Surrogate-model predictions for materials that may not exist (not first-principles results):

Calculations on Nd5VBi4 (space group I4/m) with ML-r2SCAN+rVV10 yield a formation energy of -0.89 eV per atom.

Calculations on Co3Fe(PO4)4 (space group Pm) with ML-r2SCAN+U yield a B0 of 62 GPa.

With ML-r²SCAN, we obtain for Sc9Nb3Al2In4 (space group P4/mmm) an ωp of 2.46 eV.

With ML-r2SCAN with HSE06 band edges, we obtain for Be incorporated on the B sublattice (Be_{B}) in Mg2(BO3)F (space group Pnma) (remark: further charges may be stable) a (+/0) charge transition level above the VBM of 0.54 eV.

With ML-r2SCAN+rVV10 with HSE06 band edges, we obtain for the P6_3/mmc tungsten disulfide (0001)/F-43m copper(I) chloride (110) heterointerface a hole barrier from WS2 into CuCl of 0.36 eV.

With ML-r2SCAN with HSE06 band edges, we obtain for Li incorporated on the Ca sublattice (Li_{Ca}) in Ca4Nb2O9 (space group P2_1/c) (remark: further charges may be stable) a (+/0) charge transition level above the VBM of 1.10 eV.

With ML-r²SCAN, we obtain for Ba2CaCo5Sn4Ir (space group R-3m) a B0 of 55 GPa.

Calculations on a-SiYTaOxNy (Si:Y:Ta = 62:26:12, O:N = 77:23) with ML-r²SCAN (remark: a learned potential made the glass) yield a formation energy of -2.66 eV per atom.

With ML-HSE06 with spin–orbit coupling, we obtain for the Al0.1875Ga0.8125Sb–magnesium selenide heterointerface grown on GaSb(001) (remark: this method failed a lab check) an electron barrier from Al0.1875Ga0.8125Sb into MgSe of 0.13 eV.

Calculations on titanium monosilicide deposited on gallium antimonide (100) with ML-r²SCAN yield an interfacial energy σ of 1.15 J/m^2.

With ML-r²SCAN, we obtain for the (001) surface plane of Al2Zn4Pd2Rh3 (space group P-4m2) a surface energy per unit area of 1.56 J/m^2.

With an ML model of the study of a defect (r2SCAN+rVV10, against HSE06's band edges), we obtain for an interstitial H atom (H_{i}) in Cd3Se2S (space group Cc) (remark: further charges may be stable) a defect formation energy E_f (EF at midgap, most favorable chemical potentials) of 1.28 eV.

With ML-HSE06 with spin–orbit coupling, we obtain for the In0.4375Al0.125Ga0.4375P–In0.4375Al0.5625As0.625P0.375 heterointerface grown on GaAs(001) (remark: this method failed a lab check) an electron barrier from In0.4375Al0.125Ga0.4375P into In0.4375Al0.5625As0.625P0.375 of -0.05 eV.

With ML-HSE, we obtain for Pr incorporated on the Na sublattice (Pr_{Na}) in Na3PaSn2Se6 (space group C2/m) (remark: further charges may be stable; 4f levels left out) a (+/0) charge transition level above the VBM of 1.47 eV.

Calculations on bilayer SiP with ML-r2SCAN+rVV10 (remark: this method failed a lab check) yield a W_sep of 0.255 J/m^2.

Calculations on the (201) surface plane of RuGe (space group P2_13) with an ML model of the study of adsorption in HSE06+D4 (starting from r2SCAN+rVV10's structures) yield an E_ads of CO (HSE06+D4) of -2.28 eV.

With ML-r²SCAN, we obtain for AgTaMoS4 (space group P2_12_12_1) a static dielectric constant of 14.1.

Calculations on the (112) surface plane of TaTiAl2GaPd (space group P4/mmm) with ML-GGA-PBEsol yield a vacuum work function of 4.47 eV.

Calculations on UOI (space group C2/m) with ML-r2SCANh (remark: without LO-TO splitting) yield a top zone-centre optical mode of 446 cm⁻¹.

Calculations on Pr2PdSnO7 (space group Imma) with ML-r²SCAN yield a B0 of 178 GPa.

With ML-r²SCAN, we obtain for a-LaSiAlOxNy (La:Si:Al = 47:32:21, O:N = 79:21) (remark: a learned potential made the glass) a formation energy of -2.94 eV per atom.

Calculations on Sr2FeGe2O7 (space group P21212) with ML-r2SCAN+U (remark: without LO-TO splitting) yield a top zone-centre optical mode of 844 cm⁻¹.

With ML-r2SCAN+rVV10 with HSE06 band edges, we obtain for Pm-3m YMg(110) deposited on R-3m SrZrN2(10-14) (remark: this method failed a lab check) a ΦBn of -0.33 eV.

Calculations on the In0.75Al0.25P0.75Sb0.25–In0.875Al0.125P heterointerface grown on InP(001) with ML-HSE06 with spin–orbit coupling (remark: this method failed a lab check) yield a hole barrier from In0.75Al0.25P0.75Sb0.25 into In0.875Al0.125P of 0.47 eV.

With ML-r2SCAN+rVV10, we obtain for C16H30NiO6 (space group P-1) a CBM effective mass of 24.1 m_e.

With ML-r²SCAN, we obtain for a-SiTaOxNy (Si:Ta = 76:24, O:N = 95:5) (remark: a learned potential made the glass) an estimated gap with tail states of 3.29 eV.

With ML-r2SCAN+rVV10, we obtain for the (010) surface plane of Ca2MgSe3 (space group Cc) a valence band maximum below the vacuum level of 5.44 eV.

Calculations on the (11-2) surface plane of Sr2NiPtO6 (space group C2/m) with ML-RPBE yield an O adsorption energy (RPBE) of 2.19 eV.

Calculations on La3Ni2Ge2 (space group P6_3/m) with ML-r²SCAN yield an estimated energy gap of 0.00 eV.

Calculations on the (010) surface plane of LiBeAsO4 (space group Imma) with ML-r²SCAN yield a valence band maximum below the vacuum level of 7.45 eV.

Calculations on HfNi2Ga deposited on β-Ga2O3(-201) with ML-r2SCAN with HSE06 band edges (remark: this method failed a lab check) yield a ΦBn of -0.22 eV.

With ML-r²SCAN, we obtain for SmIrSiN (space group P4/nmm) a B0 of 184 GPa.